Approximate values from a learned model for real and hypothetical materials

At the ML-r2SCAN+rVV10 level, the Hf$_{2}$S(0001)/Ni$_{3}$N(10$\bar{1}$1) interface shows a shortest distance across the interface of 2.27 angstrom.